At the ML-r²SCAN level, Rh₄Zn₉ (P-43m) shows an ω_p of 3.7 eV.
According to ML-r²SCAN, HfLi₆Ni₃O₁₂Zr₂ (P4/nmm) (remark: without LO-TO splitting) has a highest Γ-point phonon frequency of 741 1/cm.
At the ML-HSE06 level, Sc10Sn5Se8S12 (C2221) shows an estimated VBM–CBM gap of 1.2 eV.
At the ML-r²SCAN level, the (011) surface of Sc3Ga (Immm) shows a surface energy of 1.4 J m-2.
According to ML-r2SCAN+rVV10, Pm-3m TiRu(111) on R-3 CaSnO3(10-14) (remark: this method failed a lab check) has a W_sep of 2.9 J m-2.
At the ML-r2SCAN+rVV10 with HSE06 band edges level, Pm-3m Pd3Sn(111) on I-43d Bi4Si3O12(100) (remark: this method failed a lab check) shows an electron barrier height of 2.4 eV.
At the ML-r²SCAN level, a crystalline Hf₃PdN₄ gate on a-HfO₂ (remark: a learned potential made the glass; this method failed a lab check) shows an effective work function of the metal on the dielectric of 3.9 eV.
At the ML-r²SCAN level, Ba13Sr6Mg5Pd2 (R-3m) shows a bulk modulus B_0 of 13 GPa.
At the ML-r2SCAN with HSE06 band edges level, a Ti₂Ga contact on CdS(0001) (remark: this method failed a lab check) shows an electron barrier height of -0.3 eV.
At the ML-r²SCAN level, a LaTe contact on β-Ga₂O₃(001) shows a specific interface energy γ_i of -2.2 J m-2.
At the ML-r2SCAN+rVV10 with HSE06 band edges level, monoclinic ZnSiO₃(100) covered by cubic TiC(100) (remark: this method failed a lab check) shows an electron barrier height of 2.4 eV.
At the ML-r²SCAN level, CsSi (I4₁/acd) shows a conduction-band effective mass of 0.8 m_e.
According to ML-r²SCAN, Pd4Pt4Te (I4/mmm) has a shear modulus of 44 GPa.
According to ML-HSE06 + spin-orbit coupling, the junction between Ge₀.₇₈₁₂₅Si₀.₂₁₈₇₅ and Ge₀.₃₁₂₅Si₀.₆₈₇₅, pseudomorphic on MgS₀.₉₃₇₅Se₀.₀₆₂₅(110) (remark: this method failed a lab check) has a valence band lineup (Si₀.₂₁₈₇₅Ge₀.₇₈₁₂₅ measured from Si₀.₆₈₇₅Ge₀.₃₁₂₅) of 0.3 eV.
At the ML-r2SCAN+rVV10 level, a-Sb₂₄As₅₄S₂₂ (remark: a learned potential made the glass) shows an E_form of 0.0 eV atom⁻¹.
At the ML-r²SCAN level, Rb₂Sc₇Se₂₂Y₇ (Imm2) shows an isotope-pure κ_ph at T = 300 K, averaged over directions (BTE, r2SCAN) of 1.1 W/m·K.
At the ML-r2SCAN+rVV10 level, GeLa₈Sb₅ (I-4) shows a bulk modulus B_0 of 58 GPa.
At the ML-r2SCAN+rVV10 with HSE06 band edges level, cubic SrO(100) covered by cubic PtSn₂(111) (remark: this method failed a lab check) shows an electron barrier height of 1.9 eV.
At the ML-r2SCAN with HSE06 band edges level, W5Si3 on Si(001), with segregated Sn (remark: this method failed a lab check) shows an electron barrier height of 0.6 eV.
At the ML-HSE06+D3 level, AlO₅Te (C222₁) shows an estimated VBM–CBM gap of 1.9 eV.
At the ML-r²SCAN level, Li2ZnSnS4 (I-42m) shows an isotope-pure κ_ph at T = 300 K, averaged over directions (BTE, r2SCAN) of 12 W/m·K.
At the ML-DD-RSH-CAM level, a vanadium-on-Zr substitution in SSeZr (P3m1) (remark: further charges may be stable) shows a (0/+) donor level above the valence band of 0.0 eV.
According to ML-r²SCAN, a neutral Rh vacancy in Pt₉Rh₃ScZr₃ (P4/mmm) (Rh-rich) has a formation enthalpy of 1.6 eV.
According to ML-HSE06, a (1 1 1) slab of Al₄K₂N₈Na₅Ta (Pc) (from the bulk band edges) has an IP of 3.1 eV.
According to ML-r²SCAN, a (1 1 1) slab of CuGaMg₂ (Fm-3m) has a workfunction of 3.6 eV.
At the ML-r2SCAN+U level, Ca₃Ni₂O₁₄Sn₄ (C2/c) shows a conduction-band effective mass of 7 m_e.
At the ML-r2SCAN+rVV10 level, the orthorhombic Cu₃Ge(100)/hexagonal Ta₂GaC(0001) interface (remark: this method failed a lab check) shows a W_sep of 4.2 J m-2.
According to ML-DD-RSH-CAM, an O vacancy in Au₂CoO₄ (I4₁/a) (remark: further charges may be stable) has a (0/+) donor level above the valence band of 0.8 eV.
According to ML-r²SCAN, AsO₆PtY (P312) has a formation energy per atom of -1.9 eV atom⁻¹.
According to ML-r2SCAN+U, Hf₂O₃ (P-1) (T/K = 300) has a lattice thermal conductivity without isotope scattering of 12 W/m·K.
According to ML-r²SCAN, amorphous Y20Hf52Sn28 (remark: a learned potential made the glass; the modulus is about 15% above a fully relaxed glass's) has a Young's modulus of 81 GPa.
According to ML-r²SCAN, a crystalline MoSc gate on a-HfO₂ (remark: a learned potential made the glass; this method failed a lab check) has an effective work function of the metal on the dielectric of 3.5 eV.